1. La10Mg4Sn5O30 (P-1): ML-DFT-r2SCAN εs 24
2. Pb4CdF10 (I4/m): ML-r²SCAN+U and HSE06 εs 23
3. orthorhombic BaAl2Se4 (No. 66): ML-r²SCAN and r²SCAN+rVV10 εs 8
4. orthorhombic KIn(CO3)(OH)2 (No. 63): ML-DFT-r2SCAN εs 7
5. trigonal GdYCF2 (No. 156): ML-DFT-r2SCAN εs 33
6. tetragonal La5YGe6N14 (No. 129): ML-DFT-r2SCAN εs 26
7. trigonal CaPtIrO6 (No. 163): ML-r²SCAN and HSE06 εs 14
8. cubic NaMg3InTe5 (No. 198): ML-DFT-r2SCAN εs 9
9. monoclinic Li3GdMg21Al14As30 (No. 15): ML-DFT-r2SCAN εs 15
10. Tl3VSe4 (I-43m): ML-r²SCAN and r²SCAN+rVV10 εs 21
11. Ca2PbO4 (I4/mmm): ML-DFT-r2SCAN εs 38
12. monoclinic lanthanum orthoantimonate (No. 14): ML-DFT-r2SCAN εs 16